Estimated by a model fitted to DFT

Task: estimate the surrogate HSE06 hybrid DFT result for a defect pair of Co at an interstitial site and C incorporated on the S sublattice in 2H-tungsten disulfide (P63/mmc) (remark: shallow levels aren't counted).
Answer: (+1/0) level relative to the valence band maximum 0.11 eV

Q: What does surrogate HSE06 hybrid DFT give for a defect pair of an Ag substitutional and an Ag substitutional in diamond cubic silicon (Fd-3m) (remark: shallow levels aren't counted)?
A: The (+1/0) level relative to the valence band maximum is 0.08 eV.

Q: What does surrogate HSE06 hybrid DFT give for a defect pair of Zn incorporated on the Cd sublattice and Ge incorporated on the Cd sublattice in cubic cadmium telluride (remark: shallow levels aren't counted)?
A: The (+2/0) level relative to the valence band maximum is 0.86 eV.

Q: What does ML-estimated HSE06 hybrid DFT give for a defect pair of the Ga self-interstitial and Mo incorporated on the Ga sublattice in monoclinic gallium oxide (remark: shallow levels aren't counted)?
A: The (+3/+2) level relative to the valence band maximum is 3.36 eV.

Q: What does ML-estimated HSE06 hybrid DFT give for a defect pair of Ti incorporated on the B sublattice and F incorporated on the As sublattice in cubic boron arsenide (remark: shallow levels aren't counted)?
A: The (0/-1) level relative to the valence band maximum is 1 eV.

Q: What does surrogate HSE06 hybrid DFT give for a defect pair of vanadium at an interstitial site and Cu at an interstitial site in cubic gallium phosphide (remark: shallow levels aren't counted)?
A: The (0/-1) level relative to the valence band maximum is 2.17 eV.

Task: estimate the surrogate HSE06 hybrid DFT result for Sr on Al's site next to interstitial Al in alpha-Al2O3 (R-3c) (remark: shallow levels aren't counted).
Answer: (+3/+2) level relative to the valence band maximum 0.05 eV

Q: What does ML-predicted HSE06 hybrid DFT give for Lu on Mo's site next to N on S's site in 2H-MoS2 (P63/mmc) (remark: shallow levels aren't counted)?
A: The (0/-1) level relative to the valence band maximum is 0.23 eV.

Task: estimate the estimated HSE06 hybrid DFT result for a defect pair of Y incorporated on the B sublattice and a B-on-N antisite in hexagonal boron nitride (remark: shallow levels aren't counted).
Answer: (+1/0) level relative to the valence band maximum 2.19 eV

Q: What does estimated HSE06 hybrid DFT give for a defect pair of a Sn substitutional and a Re substitutional in germanium-I (remark: shallow levels aren't counted)?
A: The (+2/+1) level relative to the valence band maximum is 0.25 eV.

Task: estimate the ML-estimated HSE06 hybrid DFT result for a defect pair of N at an interstitial site and Al incorporated on the Hf sublattice in baddeleyite-type hafnium oxide (remark: shallow levels aren't counted).
Answer: (+1/0) level relative to the valence band maximum 2.59 eV

Task: estimate the ML-predicted HSE06 hybrid DFT result for a defect pair of Li incorporated on the Ga sublattice and Ca incorporated on the Ga sublattice in CuAu-type InGaAs2 (ordered alloy structure) (remark: shallow levels aren't counted).
Answer: (0/-1) level relative to the valence band maximum 0.13 eV

Task: estimate the ML-HSE06 hybrid DFT result for a defect pair of Na incorporated on the In sublattice and C incorporated on the P sublattice in zincblende indium phosphide (F-43m) (remark: shallow levels aren't counted).
Answer: (-1/-2) level relative to the valence band maximum 0.61 eV

Q: What does ML-predicted HSE06 hybrid DFT give for a defect pair of Mn at an interstitial site and P incorporated on the O sublattice in ceria (CeO2) (Fm-3m) (remark: shallow levels aren't counted)?
A: The (+8/+6) level relative to the valence band maximum is 1.18 eV.

Q: What does ML-predicted HSE06 hybrid DFT give for As on Al's site next to Na on Al's site in wurtzite AlN (P63mc) (remark: shallow levels aren't counted)?
A: The (0/-2) level relative to the valence band maximum is 4.12 eV.

Q: What does ML-HSE06 hybrid DFT give for a defect pair of Mn incorporated on the Si sublattice and Ga incorporated on the N sublattice in β-silicon nitride (remark: shallow levels aren't counted)?
A: The (+3/+2) level relative to the valence band maximum is 0.56 eV.